Estimates, from a fitted model

Each compound, then its ML-estimated refraction index
Mg3SiO4H2 is 1.68
NF5 is 1.33
BaS4W is 2.40
rhombohedral Mg5Ba3O8 (R-3m, rhombohedral) is 1.88
Rb2SeBr6 is 2.29
GaAs2H6NO8 is 1.64
orthorhombic GaNaF4 (Cmcm, orthorhombic) is 1.37
Rb0.7Cs0.3FeCl3 is 1.68